Estimated by a model fitted to DFT

{"formula": "diamond-cubic Ge", "sg": "Fd-3m", "case": "extra H atom between lattice sites with interstitial Li as its nearest neighbour", "xc": "surrogate HSE06", "energy released by the reaction H_i(-1) + Li_i(+1) → H_i–Li_i(0) [eV]": 0.92}